# A fitted model's guesses for real and hypothetical materials

Calculations on the (01-18) surface of TaNbNi2C4 [R-3m] with ML-r2SCAN meta-GGA yield a workfunction of 4.32 eV.